{"compound": "C16H13BrN2O2", "space_group": "P-1", "method": "ML-r²SCAN+rVV10", "energy separation between the two highest valence bands [eV]": 0.04}
{"compound": "K2Sn(AlO3)2", "space_group": "R-3m, rhombohedral", "method": "ML-r²SCAN", "energy separation between the two highest valence bands [eV]": 0.03}
{"compound": "sodium digermanate", "space_group": "Ccc2, orthorhombic", "method": "ML-r²SCAN", "energy separation between the two highest valence bands [eV]": 0.00}
{"compound": "Na3LuCl3F3", "space_group": "I-4, tetragonal", "method": "ML-r²SCAN", "energy separation between the two highest valence bands [eV]": 0.01}
{"compound": "Ca2PtO4", "space_group": "Imma", "method": "ML-r²SCAN", "energy separation between the two highest valence bands [eV]": 0.56}
{"compound": "C8H16Ag2In8Pt", "space_group": "P-1, triclinic", "method": "ML-r²SCAN+rVV10", "energy separation between the two highest valence bands [eV]": 0.12}
{"compound": "BaSn3Sb4Se10", "space_group": "P3_2, trigonal", "method": "ML-r²SCAN+rVV10", "energy separation between the two highest valence bands [eV]": 0.23}
{"compound": "Sr2USnPb2S2O6", "space_group": "R3, rhombohedral", "method": "ML-r²SCAN+rVV10", "energy separation between the two highest valence bands [eV]": 0.52}
{"compound": "CaSn3(P2O7)2", "space_group": "P2_1/c, monoclinic", "method": "ML-r²SCAN", "energy separation between the two highest valence bands [eV]": 0.01}
{"compound": "Hg4Se3S", "space_group": "P2/c", "method": "ML-r²SCAN+rVV10", "energy separation between the two highest valence bands [eV]": 0.00}
{"compound": "AlNbO4", "space_group": "Cm", "method": "ML-r²SCAN", "energy separation between the two highest valence bands [eV]": 0.20}
{"compound": "NaPdInO4", "space_group": "Imma", "method": "ML-r²SCAN", "energy separation between the two highest valence bands [eV]": 0.13}
{"compound": "Hf2ZrO3N2", "space_group": "Cmcm, orthorhombic", "method": "ML-r²SCAN", "energy separation between the two highest valence bands [eV]": 0.21}
{"compound": "SrCaZn4As4", "space_group": "P-1, triclinic", "method": "ML-r²SCAN", "energy separation between the two highest valence bands [eV]": 0.03}
{"compound": "C12H8N4O", "space_group": "Fdd2, orthorhombic", "method": "ML-r²SCAN", "energy separation between the two highest valence bands [eV]": 0.00}
{"compound": "Cs3PdSc3O8", "space_group": "C2/m", "method": "ML-r²SCAN", "energy separation between the two highest valence bands [eV]": 0.05}
{"compound": "C4H8N10O4", "space_group": "P2_1/c, monoclinic", "method": "ML-r²SCAN+rVV10", "energy separation between the two highest valence bands [eV]": 0.00}
{"compound": "BaSb2S4", "space_group": "Cmcm, orthorhombic", "method": "ML-r²SCAN+rVV10", "energy separation between the two highest valence bands [eV]": 0.20}
{"compound": "K7BaBi2B15O30", "space_group": "R32, rhombohedral", "method": "ML-r²SCAN", "energy separation between the two highest valence bands [eV]": 0.33}
{"compound": "TlCdAlF6", "space_group": "Imma, orthorhombic", "method": "ML-r²SCAN", "energy separation between the two highest valence bands [eV]": 0.01}
{"compound": "NaTbTe4Se7", "space_group": "P1", "method": "ML-r²SCAN+rVV10", "energy separation between the two highest valence bands [eV]": 0.29}
{"compound": "BaPbMnO2F2", "space_group": "Cm, monoclinic", "method": "ML-r²SCAN", "energy separation between the two highest valence bands [eV]": 0.33}
{"compound": "Cs2TiBr5Cl", "space_group": "P3m1, trigonal", "method": "ML-r²SCAN+rVV10", "energy separation between the two highest valence bands [eV]": 0.00}
{"compound": "DyAlIn2Si6S20", "space_group": "C2/c, monoclinic", "method": "ML-r²SCAN+rVV10", "energy separation between the two highest valence bands [eV]": 0.00}